crystal & symmetry & system & theory & ionization potential (IP) [eV] \\
\hline
K$_{4}$SeO$_{5}$ (110) surface & I4 & - & ML-r2SCAN meta-GGA & 3.16 \\
AgIn$_{3}$Cd$_{2}$Al$_{14}$S$_{25}$ (001) surface & I$\bar{4}$2m & - & ML-r2SCAN meta-GGA & 5.50 \\
Ti$_{2}$Rb$_{2}$Cs$_{4}$O$_{7}$ (101) surface & P2$_{1}$/c & - & ML-r2SCAN meta-GGA & 3.22 \\
Ba$_{3}$B$_{2}$O$_{6}$ (10$\bar{1}$7) surface & R$\bar{3}$c & - & ML-r2SCAN+rVV10 & 4.05 \\
K$_{6}$O$_{5}$PCl (110) surface & F$\bar{4}$3m & - & ML-r2SCAN meta-GGA & 2.57 \\
WMgO$_{4}$ (100) surface & P$\bar{1}$ & - & ML-r2SCAN meta-GGA & 7.82 \\
In$_{6}$Sb$_{4}$Te$_{3}$ (110) surface & Imm2 & - & ML-r2SCAN+rVV10 & 5.07 \\
LiK$_{2}$AsO$_{4}$ (010) surface & Cmmm & - & ML-r2SCAN meta-GGA & 4.53 \\
TcY$_{2}$O$_{5}$ (110) surface & I4/m & - & ML-r2SCAN meta-GGA & 4.39 \\
Mn$_{2}$Mg$_{3}$Si$_{3}$O$_{10}$ (010) surface & Pccn & - & ML-r2SCAN meta-GGA & 4.37 \\
CdSnP2 & I-42d & (110) surface & ML-r2SCAN meta-GGA & 5.48 \\
ZnSr$_{2}$O$_{3}$ (110) surface & I4/mmm & - & ML-r2SCAN meta-GGA & 3.91 \\